Formula  Functional  Remark  Result
Pd3P on AlGaN2(000-1)  ML-DFT (r2SCAN)  -  specific interface energy γi 1.89 J/m^2
glassy Si–Mg–Al–O (18.4 at.% Si, 14.1 at.% Mg, 6.7 at.% Al and 60.9 at.% O)  ML-DFT (r2SCAN)  a learned potential made the glass  ε(0) 6.71